Wherever a method is named below, the value is a machine-learned estimate of what it would give, not a calculation or measurement. Some random noise has been added.

We report the estimated HSE06 complex binding energy (neutral pair from neutral constituents, energy released on pairing) for Auᵢ-As(Ge) in α-Ge as about 0.4 eV.
For the pair binding energy for neutral defects (> 0 is attractive) for the Al-F pair (Al$_{i}$–F$_{Ge}$) in zinc blende SiGe (F$\bar{4}$3m, cubic, an ordered alloy), the estimated HSE06 value is 4.3 eV.
The table lists the estimated r²SCAN relaxed work of adhesion for the Cu (111)-on-MoSi-ended Mo$_{3}$Si (001) (A15 type) interface carrying a sheet density of 1.4e15 N atoms per cm² (remark: not checked against measurements) as 1.62 J m-2.
The predicted pairing energy (positive = bound) for neutral defects for a pair made of cobalt substituting for germanium and a germanium vacancy defect in zinc-blende SiGe (ordered alloy), using estimated HSE06, is about 0.1 eV.
Question: For a single Ti interstitial at the interface of Lu on SiGe (110) (remark: an idealized interface), what is the interfacial segregation energy in estimated r²SCAN? Answer: -2.25 eV.
Turning to one Mo atom in an interstitial position where Ni$_{2}$Si meets SiGe (001) (remark: an idealized interface), the estimated r²SCAN segregation energy (final minus initial energy as the dopant leaves the semiconductor interior for the best interface site) amounts to -2.0 eV.
Estimated best-site segregation energy (interface minus semiconductor interior) for a single Cu interstitial in the interfacial region of Be/Ge (110) (remark: an idealized interface) (estimated r²SCAN): about -1.9 eV.
Method: estimated r2SCAN+rVV10; property: relaxed separation energy per unit area; structure: an overlayer of Pd (111) on BaO (001) (rock salt type) with S at 7.0 atoms per nm² at the buried interface (remark: this method failed a lab check: a work of adhesion's change between two substrates); value: 0.9 J m-2.
Here the pair binding energy for neutral pair from neutral constituents (energy cost of separating the pair) for a defect pair of a tin atom occupying a germanium lattice site and a vacancy on the oxygen sublattice in rutile germania is given by estimated HSE06 as about -0.1 eV.
For the interface between Ti (0001) and VSi-ended V$_{3}$Si (001) (A15 type) containing Cl at 0.47 monolayer coverage (remark: not checked against measurements), the relaxed interfacial work of separation at the estimated r²SCAN level of theory is 0.8 J m-2.
Estimated r2SCAN+rVV10 predicts the relaxed work of adhesion for the Au (001)/GeO$_{2}$ (100) (rutile structure) interface with 5.3 atoms/nm² of F (remark: this method failed a lab check: a work of adhesion's change between two substrates) to be 1.2 J m-2.
Within the estimated HSE06 approximation, the binding energy (positive if they attract) (between neutral defects) for Sb on O's site next to Ti on Si's site in ZrSiO4 (I41/amd) takes the value about 0.42 eV.
The pair binding energy (neutral pair from neutral constituents, > 0 is attractive) for the vacancy–gold complex (V(Sc)–Au(i)) in cubic scandium sesquioxide, according to estimated HSE06, is 6.4 eV.
